{"formula": "amorphous titanium dioxide", "xc": "ML-r2SCAN+rVV10", "remark": "a learned potential made the glass", "Young's modulus E [GPa]": 124}
{"formula": "amorphous Sb–Te–Se (11 at.% Sb, 80 at.% Te and 9 at.% Se)", "xc": "ML-r2SCAN+rVV10", "remark": "a learned potential made the glass", "Young's modulus E [GPa]": 19.5}
{"formula": "amorphous Mg₀.₃₂Zr₀.₂₇B₀.₂₃Ti₀.₁₈Ox", "xc": "ML-r2SCAN+rVV10", "remark": "a learned potential made the glass", "Young's modulus E [GPa]": 113}
{"formula": "amorphous Al42Hf29Si24Zr5 oxide", "xc": "ML-r2SCAN+rVV10", "remark": "a learned potential made the glass", "Young's modulus E [GPa]": 123}
{"formula": "amorphous Fe–Hf–P (89 at.% Fe, 3 at.% Hf and 8 at.% P)", "xc": "ML-r2SCAN meta-GGA", "remark": "a learned potential made the glass; the modulus is about 15% above a fully relaxed glass's", "Young's modulus E [GPa]": 144}
{"formula": "amorphous Fe–Cu–Sr (55 at.% Fe, 32 at.% Cu and 13 at.% Sr)", "xc": "ML-r2SCAN meta-GGA", "remark": "a learned potential made the glass; the modulus is about 15% above a fully relaxed glass's", "Young's modulus E [GPa]": 70}
{"formula": "amorphous Ba₀.₅₁Ti₀.₄₉Ox", "xc": "ML-r2SCAN+rVV10", "remark": "a learned potential made the glass", "Young's modulus E [GPa]": 56}
{"formula": "amorphous B64Ta23Ca13 oxide", "xc": "ML-r2SCAN+rVV10", "remark": "a learned potential made the glass", "Young's modulus E [GPa]": 58}
{"formula": "amorphous Te₀.₅₂La₀.₄₄Ge₀.₀₄Ox", "xc": "ML-r2SCAN+rVV10", "remark": "a learned potential made the glass", "Young's modulus E [GPa]": 49.4}
{"formula": "amorphous Ga–Si–O–H (51 at.% Ga, 14 at.% Si, 10 at.% O and 25 at.% H, ρ = 2.197 g/cm³)", "xc": "ML-r2SCAN+rVV10", "remark": "a learned potential made the glass", "Young's modulus E [GPa]": 89}
{"formula": "amorphous Si₀.₅₄Ti₀.₃₅Lu₀.₁₁Ox", "xc": "ML-r2SCAN+rVV10", "remark": "a learned potential made the glass", "Young's modulus E [GPa]": 76}
{"formula": "amorphous Si67Ca33 oxynitride with 63% N", "xc": "ML-r2SCAN+rVV10", "remark": "a learned potential made the glass", "Young's modulus E [GPa]": 132}